Properties predicted by machine learning for known or invented materials (not simulated directly):

## tetragonal Hf<sub>2</sub>Si (101)/orthorhombic BaAg<sub>2</sub> (011) interface
ML-r²SCAN+rVV10 results
ΔΦ (Hf<sub>2</sub>Si relative to BaAg<sub>2</sub>): 1.26 eV

## tetragonal Sn (101)/pyrite-type PdAs<sub>2</sub> (110) interface
ML-r²SCAN+rVV10 results
ΔΦ (Sn relative to PdAs<sub>2</sub>): -0.58 eV

## tetragonal Nb<sub>5</sub>Te<sub>4</sub> (100)/bcc W (111) interface, coincidence cell 3
ML-r²SCAN+rVV10 results
ΔΦ (Nb<sub>5</sub>Te<sub>4</sub> relative to W): -0.10 eV

## tetragonal Hf<sub>2</sub>Ge (101)/PaBi (100) (Fm-3m) interface
ML-r²SCAN+rVV10 results
ΔΦ (Hf<sub>2</sub>Ge relative to PaBi): -0.04 eV

## body-centered tetragonal In (101)/fcc Pt (100) interface
ML-r²SCAN+rVV10 results
ΔΦ (In relative to Pt): -1.83 eV

## P42/mnm Ti2N(210) on P63/mmc Mg(0001)
ML-r²SCAN+rVV10 results
ΔΦ (Ti<sub>2</sub>N relative to Mg): 0.16 eV

## P-3m1 Co2AlSi2(0001) on P63/mmc NiAs(10-11), fit 3
ML-r²SCAN+rVV10 results
ΔΦ (Co<sub>2</sub>AlSi<sub>2</sub> relative to NiAs): 0.30 eV

## R3m NiS(11-20) on P4/mmm MnIr(112)
ML-r²SCAN+rVV10 results
ΔΦ (NiS relative to MnIr): 1.27 eV

## hexagonal LaZn<sub>5</sub> (0001)/β-Ta<sub>2</sub>N (0001) interface
ML-r²SCAN+rVV10 results
ΔΦ (LaZn<sub>5</sub> relative to Ta<sub>2</sub>N): -0.09 eV

## tetragonal Ti<sub>5</sub>Te<sub>4</sub> (100)/hexagonal Zn (0001) interface
ML-r²SCAN+rVV10 results
ΔΦ (Ti<sub>5</sub>Te<sub>4</sub> relative to Zn): -0.49 eV

## fcc Pt (111)/fcc Al (111) interface, coincidence cell 4
ML-r²SCAN+rVV10 results
ΔΦ (Pt relative to Al): 1.70 eV

## P63/mmc AuSn(10-10) on Pm-3n Nb3Ge(100)
ML-r²SCAN+rVV10 results
ΔΦ (AuSn relative to Nb<sub>3</sub>Ge): 0.63 eV

## cubic TaN (100)/tetragonal Ta<sub>2</sub>Ni (101) interface
ML-r²SCAN+rVV10 results
ΔΦ (TaN relative to Ta<sub>2</sub>Ni): -1.23 eV

## P4/mbm Ta3B2(100) on Pnnm NiSb2(010)
ML-r²SCAN+rVV10 results
ΔΦ (Ta<sub>3</sub>B<sub>2</sub> relative to NiSb<sub>2</sub>): -0.78 eV

## I4/mcm Ta5Si3(101) on Fm-3m NbN(100)
ML-r²SCAN+rVV10 results
ΔΦ (Ta<sub>5</sub>Si<sub>3</sub> relative to NbN): 0.94 eV

## bcc Na (100)/cubic CoSi<sub>2</sub> (111) interface
ML-r²SCAN+rVV10 results
ΔΦ (Na relative to CoSi<sub>2</sub>): -2.59 eV

## P-6m2 WN(10-10) on Imm2 Cu2GeTe3(010), fit 4
ML-r²SCAN+rVV10 results
ΔΦ (WN relative to Cu<sub>2</sub>GeTe<sub>3</sub>): 0.52 eV

## orthorhombic Ru<sub>2</sub>Si (010)/cubic LaPb<sub>3</sub> (111) interface
ML-r²SCAN+rVV10 results
ΔΦ (Ru<sub>2</sub>Si relative to LaPb<sub>3</sub>): 1.17 eV

## Pm-3m ScPt(110) on Cmcm TiSi2(010)
ML-r²SCAN+rVV10 results
ΔΦ (ScPt relative to TiSi<sub>2</sub>): -1.05 eV

## P-3m1 Ta2C(01-11) on Cmcm SrSn(010)
ML-r²SCAN+rVV10 results
ΔΦ (Ta<sub>2</sub>C relative to SrSn): 2.45 eV

## tetragonal Sn (110)/fcc I (100) interface, coincidence cell 4
ML-r²SCAN+rVV10 results
ΔΦ (Sn relative to I): -0.28 eV

## tetragonal Ti<sub>3</sub>Ge (110)/fcc Cu (111) interface, coincidence cell 2
ML-r²SCAN+rVV10 results
ΔΦ (Ti<sub>3</sub>Ge relative to Cu): -1.19 eV

## orthorhombic LaRh (010)/hcp Er (10-11) interface
ML-r²SCAN+rVV10 results
ΔΦ (LaRh relative to Er): -0.55 eV

## Pbcn Mo2C(010) on Pnma Pd3B(010)
ML-r²SCAN+rVV10 results
ΔΦ (Mo<sub>2</sub>C relative to Pd<sub>3</sub>B): -0.14 eV